Rough figures, taken from calculations and perturbed at random.

The short answer is that the approximate HSE Em along [0 0 1] for He diffusing interstitially in aluminium nitride (P63mc, wurtzite, net charge 0) is about 1.56 eV.
The short answer is that the approximate r²SCAN migration barrier within the (0 0 1) plane for Br migration by the interstitial mechanism in ZnO (P63mc, wurtzite, charge +1) (remark: In r2SCAN a form with the displaced host atom further from the guest, or the host further rearranged, lies up to 0.2 eV below the lowest compact form) is 0.73 eV.
We report the approximate r²SCAN Em along [0 0 1] for the Ta–vacancy pair moving on the Hf sublattice in hafnium(IV) oxide (P21/c, monoclinic, triply negative) as about 3.16 eV.
Checked the approximate HSE Em along [0 0 1] for Ni diffusing interstitially in disilicon dinitride oxide (Cmc21, orthorhombic, net charge 0) and got 0.75 eV.
